Crystal & Symmetry & System & Functional & Remark & Result \\
\hline
(HfO2)0.518(Al2O3)0.176(ZrO2)0.306 glass & - & - & ML-r2SCAN & a learned potential made the glass & ε(0) 17.5 \\
trigonal Hg12SeTe22 & P3 & - & ML-HSE06 & - & predicted band gap Eg 0.92 eV \\
KMoSe2 & C2 & - & ML-r2SCAN+rVV10 & - & compression modulus 49.9 GPa \\
β-Mg2V2O7(010) with a tetragonal CrO2(101) overlayer & - & - & ML-r2SCAN+rVV10 & this method failed a lab check & work of separation W_sep 1.39 J/m^2 \\
ScTi3N4 & C2/m & (20-1) surface & ML-r2SCAN & - & surface energy 1.50 J/m^2 \\
orthorhombic MgCaSrSbP(0 1 0) slab & Cmc21 & - & ML-r2SCAN+rVV10 & - & surface energy 0.84 J/m^2 \\
triclinic PbSn3S8 & P-1 & - & ML-r2SCAN+rVV10 & - & shear modulus G 19.0 GPa \\
orthorhombic Mn2LaCaO6 & Pmn21 & - & ML-r2SCAN+U & - & compression modulus 177 GPa \\
triclinic C11H11FN2OS & P-1 & - & ML-r2SCAN+rVV10 & - & predicted band gap Eg 3.08 eV \\
CuZn(110) on GeO2(110) (rutile structure) & - & - & ML-r2SCAN+rVV10 with HSE06 band edges & - & Schottky barrier Φn 0.63 eV \\
amorphous Si0.7Y0.3O1.59N0.18 on Ga2AsP & - & - & ML-r2SCAN with hybrid band edges & a learned potential made the glass; this method failed a lab check & conduction band offset (insulator relative to the semiconductor) 2.60 eV \\
Y6Ga5 & Cmm2 & (010) surface & ML-r2SCAN & - & E_vac − EF 2.99 eV \\
monoclinic Au4Ag5As2(1 0 0) slab & P2/m & - & an ML model of the study of adsorption in HSE06+D4 (starting from r2SCAN's structures) & - & energy of adsorption of chlorine from D4-corrected HSE06 -0.67 eV \\
orthorhombic Nb2Ta(1 1 1) slab & Fmmm & - & ML-r2SCAN+rVV10 & - & surface energy 2.81 J/m^2 \\
β-In0.25Ga1.75O3–β-Al2O3 heterointerface on β-Ga2O3(010) & - & - & an ML model of a dielectric-dependent hybrid + SOC & this method failed a lab check & conduction band discontinuity ΔEc (positive if higher in the second layer) 2.27 eV \\
orthorhombic SrMnO4Al & Pnma & - & ML-HSE06 & - & predicted band gap Eg 3.04 eV \\